ML estimates for real and hypothetical materials (not simulated directly):

amorphous Si53Sr23Al13B11 oxide | ML-r²SCAN with HSE06's shift (remark: a learned potential made the glass; this method failed a lab check) | predicted optical band gap (Tauc) 6.55 eV
amorphous Ti31Sb31S38 | ML-r²SCAN with HSE06's shift (remark: a learned potential made the glass; this method failed a lab check) | predicted optical band gap (Tauc) 1.45 eV
amorphous Si0.67Zr0.33O0.412N1.059 | ML-r²SCAN with HSE06's shift (remark: a learned potential made the glass; this method failed a lab check) | predicted optical band gap (Tauc) 3.47 eV
amorphous 88.3TiO2·11.7B2O3 | ML-r²SCAN with HSE06's shift (remark: a learned potential made the glass; this method failed a lab check) | predicted optical band gap (Tauc) 4.04 eV
amorphous Al0.43Y0.32Hf0.14Si0.11O0.402N0.816 | ML-r²SCAN with HSE06's shift (remark: a learned potential made the glass; this method failed a lab check) | predicted optical band gap (Tauc) 3.66 eV
amorphous 67SiO2·27ZrO2·6HfO2 | ML-r²SCAN with HSE06's shift (remark: a learned potential made the glass; this method failed a lab check) | predicted optical band gap (Tauc) 5.86 eV
amorphous 86.8Al2O3·11.3GeO2·1.9La2O3 | ML-r²SCAN with HSE06's shift (remark: a learned potential made the glass; this method failed a lab check) | predicted optical band gap (Tauc) 5.47 eV
amorphous Nb0.73Mg0.27O0.983N0.741 | ML-r²SCAN with HSE06's shift (remark: a learned potential made the glass; this method failed a lab check) | predicted optical band gap (Tauc) 3.12 eV